ML-r2SCAN predicts that CsBrO₃ (cesium bromate) (R3c) has an estimated electronic band gap of 4.60 eV.